LaY6SiAg4 (P2_1); ML-r2SCAN meta-GGA; bulk modulus 61 GPa
CdCa9O10 (C2/m); ML-r2SCAN meta-GGA (remark: without LO-TO splitting); ω_max(Γ) 495 cm⁻¹
In3Pt/a-ZrO2; ML-r2SCAN meta-GGA (remark: a learned potential made the glass); work of adhesion Wad for rigid separation 0.53 J/m²
Rb2Li2SnO4 (C2/m); ML-r2SCAN meta-GGA (remark: without LO-TO splitting); ω_max(Γ) 643 cm⁻¹
Pd6IrRu(0001) surface (P-3m1); an ML model of the study of adsorption in HSE06+D4 (starting from r2SCAN's structures); O adsorption energy (HSE06+D4) 1.34 eV
ScPt on CdSe(10-10); ML-r2SCAN with HSE06 band edges (remark: this method failed a lab check); ΦBn -0.24 eV
Li4CoGa2 (R-3m), (0001) surface; ML-r2SCAN meta-GGA; work function 2.66 eV
Be4LiP3 (I-4m2), native Be interstitial (Be_i); ML-HSE06 hybrid DFT (remark: further charges may be stable); (0/-) charge transition level above the VBM 1.65 eV
Cd3CuNi3PtO8 (R-3m); ML-r2SCAN meta-GGA; shear modulus of elasticity 45.7 GPa
AlP0.0625As0.9375/In0.5Al0.4375Ga0.0625P heterojunction, (001) orientation, at the in-plane lattice constant of GaAs; ML-HSE06 with spin–orbit coupling (remark: this method failed a lab check); valence band offset of AlAs0.9375P0.0625 with respect to In0.5Al0.4375Ga0.0625P 0.15 eV
Ga2Se3O12 (Pbcn), native O interstitial (O_i); ML-r2SCAN with HSE06 band edges (remark: further charges may be stable); (+/0) charge transition level above the VBM 1.97 eV
RuSb/CdTe(001) interface; ML-r2SCAN with HSE06 band edges (remark: this method failed a lab check); ΦBn 0.53 eV
Ru(0001) on La2SiO5(−101) (X1 oxyorthosilicate structure); ML-r2SCAN+rVV10 (remark: this method failed a lab check); ideal work of separation 1.25 J/m²
LiB3C3N2 (Pnma), neutral B vacancy, B-rich; ML-r2SCAN meta-GGA; formation energy E_f 5.50 eV
ScAs/AlGaN2(0001) interface; ML-r2SCAN with HSE06 band edges (remark: this method failed a lab check); ΦBn 1.78 eV
Nb3Au/F-terminated diamond(111) interface; ML-r2SCAN with HSE06 band edges (remark: this method failed a lab check); ΦBn 0.47 eV